## intermetallic CaRhGaSn (space group Amm2, #38)
ML-r²SCAN results
maximum ρλ over the transport axes: 22 ×10⁻¹⁶ Ω m²

## intermetallic Ba₂Pt₂Zn (space group I4/mmm, #139)
ML-r²SCAN results
maximum ρλ over the transport axes: 34 ×10⁻¹⁶ Ω m²

## intermetallic NbWFe₂ (space group P4/mmm, #123)
ML-r²SCAN results
maximum ρλ over the transport axes: 14 ×10⁻¹⁶ Ω m²

## SbAs₂Se₆ (space group C2/c, #15)
ML-r²SCAN results
maximum ρλ over the transport axes: 131 ×10⁻¹⁶ Ω m²